Estimated by a model fitted to DFT

With ML-DFT-HSE06, we obtain for N on O's site next to interstitial O in Si2N2O (Cmc21) a pairing energy (> 0 is attractive) for Fermi level at the conduction band minimum of -1.05 eV. Calculations on the complex formed by a Li interstitial and a Cr interstitial in As1 Ga1 with ML-estimated DFT-HSE06 yield a pairing energy (> 0 is attractive) for Fermi level in the middle of the gap of -0.08 eV. With ML-estimated DFT-HSE06, we obtain for the complex formed by C on the Al site and Ba on the Al site in sapphire (Al2O3) a pairing energy (> 0 is attractive) for Ba_Al[-] + C_Al[0] -> (Ba_Al–C_Al)[-] of 1.25 eV. With estimated DFT-HSE06, we obtain for the complex formed by a Fe interstitial and a substitutional Zn dopant in Si a pairing energy (> 0 is attractive) for neutral defects of 1.72 eV. Calculations on the complex formed by Si on the In site and Li on the In site in bixbyite In2O3 with ML-predicted DFT-HSE06 yield a pairing energy (> 0 is attractive) for Li_In[0] + Si_In[+] -> (Li_In–Si_In)[+] of 1.01 eV. Calculations on the complex formed by a native N interstitial and Ba on the Ga site in Ga1 N1 with ML-estimated DFT-HSE06 yield a pairing energy (> 0 is attractive) for Ba_Ga[0] + N_i[+] -> (Ba_Ga–N_i)[+] of 1.14 eV. With ML-predicted DFT-HSE06, we obtain for the complex formed by a Zr-site vacancy and Mg on the Zr site in monoclinic ZrO2 (P21/c) a pairing energy (> 0 is attractive) for Mg_Zr[0] + V_Zr[0] -> (Mg_Zr–V_Zr)[0] of 1.14 eV. Calculations on the complex formed by Re on the Hf site and Na on the Hf site in monoclinic HfO2 with surrogate DFT-HSE06 yield a pairing energy (> 0 is attractive) for Na_Hf[3-] + Re_Hf[3+] -> (Na_Hf–Re_Hf)[0] of 2.46 eV. Calculations on the complex formed by Mn on the C site and Ga on the Si site in 4H-SiC with estimated DFT-HSE06 yield a pairing energy (> 0 is attractive) for Ga_Si[-] + Mn_C[-] -> (Ga_Si–Mn_C)[2-] of -0.36 eV. Calculations on Fe on Zr's site next to a vacancy of Zr in HfZrO4 (Pc) (an ordered alloy) with ML-DFT-HSE06 yield a pairing energy (> 0 is attractive) for Fe_Zr[-] + V_Zr[0] -> (Fe_Zr–V_Zr)[-] of 0.42 eV. With ML-DFT-HSE06, we obtain for the complex formed by Te on the P site and Se on the P site in In1 P1 a pairing energy (> 0 is attractive) for Se_P[+] + Te_P[+] -> (Se_P–Te_P)[2+] of -0.32 eV. Calculations on the complex formed by a Ga-site vacancy and Se on the O site in beta-Ga2O3 with ML-predicted DFT-HSE06 yield a pairing energy (> 0 is attractive) for neutral defects of 4.18 eV. With surrogate DFT-HSE06, we obtain for the complex formed by a C interstitial and Al on the Zn site in O1 Zn1 a pairing energy (> 0 is attractive) for neutral defects of 0.07 eV. With ML-estimated DFT-HSE06, we obtain for the complex formed by Mg on the Ca site and I on the F site in cubic CaF2 a pairing energy (> 0 is attractive) for I_F[+] + Mg_Ca[0] -> (I_F–Mg_Ca)[+] of 1.02 eV. With ML-estimated DFT-HSE06, we obtain for the complex formed by a F interstitial and B on the Ga site in Ga1 In1 O4 Zn1 (P2/m) (an ordered alloy) a pairing energy (> 0 is attractive) for B_Ga[0] + F_i[-] -> (B_Ga–F_i)[-] of 0.26 eV. Calculations on the complex formed by a native Se interstitial and K on the Zn site in Se1 Zn1 with ML-DFT-HSE06 yield a pairing energy (> 0 is attractive) for K_Zn[-] + Se_i[2+] -> (K_Zn–Se_i)[+] of 1.26 eV. Calculations on the complex formed by Sr on the In site and Be on the In site in CuAu-type In0.5Ga0.5As (an ordered alloy) with surrogate DFT-HSE06 yield a pairing energy (> 0 is attractive) for Be_In[-] + Sr_In[-] -> (Be_In–Sr_In)[2-] of -0.04 eV. Calculations on the complex formed by a substitutional vanadium dopant and a substitutional Ni dopant in Ge with surrogate DFT-HSE06 yield a pairing energy (> 0 is attractive) for Ni_Ge[2-] + vanadium_Ge[+] -> (Ni_Ge–vanadium_Ge)[-] of 0.93 eV. With ML-estimated DFT-HSE06, we obtain for the complex formed by Hf on the Y site and As on the O site in cubic Y2O3 a pairing energy (> 0 is attractive) for As_O[-] + Hf_Y[-] -> (As_O–Hf_Y)[2-] of 0.61 eV. Calculations on the complex formed by a F interstitial and Br on the O site in rutile SnO2 (P42/mnm) with ML-predicted DFT-HSE06 yield a pairing energy (> 0 is attractive) for Fermi level in the middle of the gap of 0.78 eV. With ML-DFT-HSE06, we obtain for the complex formed by Y on the Ge site and S on the O site in rutile GeO2 (P42/mnm) a pairing energy (> 0 is attractive) for neutral defects of 0.94 eV. With surrogate DFT-HSE06, we obtain for Ag on Ti's site next to interstitial K in rutile TiO2 (P42/mnm) a pairing energy (> 0 is attractive) for neutral defects of 3.12 eV. With estimated DFT-HSE06, we obtain for the complex formed by a Si-on-N antisite and K on the Si site in beta-Si3N4 (P63/m) a pairing energy (> 0 is attractive) for K_Si[+] + Si_N[+] -> (K_Si–Si_N)[2+] of 5.67 eV. Calculations on the complex formed by Sr on the Mo site and La on the Mo site in 2H-MoS2 with surrogate DFT-HSE06 yield a pairing energy (> 0 is attractive) for La_Mo[0] + Sr_Mo[0] -> (La_Mo–Sr_Mo)[0] of 1.2 eV.